crystal  space group  functional  high-frequency dielectric constant ε∞
monoclinic HfZrCd2N4  Pm  ML-HSEsol  7.3
monoclinic MgZrO3  Cm  ML-DFT-HSE06  3.6
cubic K9Mg3UNi3F25  Fm-3m  ML-DFT-HSE06  2.1
monoclinic BaAgSbSe3  P2_1/m  ML-r2SCAN and r2SCAN+rVV10  10
HfSn7O16  Immm  ML-DFT-HSE06  3.9
orthorhombic SrBiS3  P2_12_12_1  ML-r2SCAN and r2SCAN+rVV10  8
monoclinic Sr2MnSnTe4  P2_1/m  ML-r2SCAN+rVV10 and PBEsol+U  10
tetragonal KSe2S  P-42_1m  ML-DFT-HSE06  5.1